At the ML-r²SCAN+rVV10 level, Ti3Al2O2 (R-3m, No. 166) shows an elastic shear modulus of 87 GPa.
According to ML-r²SCAN+rVV10, 2L-Nb3WSe8 (remark: this method failed a lab check) has a W_sep of 0.371 J/m^2.
At the ML-r²SCAN+U level, BaCo4InO7 (P1) shows an electron effective mass of 8.6 m₀.
According to ML-DFT (r2SCAN), Na2AgBrF8 (Immm, No. 71) (remark: without LO-TO splitting) has a highest optical phonon frequency at Γ of 568 cm-1.
At the ML-DFT (r2SCAN) level, SrW2O7 (Cmc21, No. 36) shows an average lattice thermal conductivity κ_L at 300 K without isotope scattering (Boltzmann transport equation, r2SCAN) of 2.65 W/mK.
At the ML model of the study of adsorption in HSE06+D4 (starting from r²SCAN's structures) level, the (0 0 1) surface of La2Rh4BiSb3 (P-4m2, No. 115) shows a ΔE_ads of Cl (HSE06-D4) of -2.15 eV.
According to ML-r²SCAN with HSE06 band edges, N at the O position in BaMgTe2O7 (Ama2, No. 40) (defect formation energy minimized over growth conditions) (remark: further charges may be stable) has a defect formation enthalpy with the Fermi energy at midgap of 3.93 eV.
According to ML-r²SCAN with HSE06 band edges, an O vacancy in LiLu2AgO4 (P2/m, No. 10) (defect formation energy minimized over growth conditions) (remark: further charges may be stable) has a defect formation enthalpy with the Fermi energy at midgap of 3.66 eV.